Output of a DFT surrogate:

| formula | symmetry | theory | ε(0) |
|---|---|---|---|
| monazite-type strontium selenate | - | ML-r²SCAN | 8.6 |
| Al2 S5 Te1 Zn3 | R3 | ML-r²SCAN | 8.3 |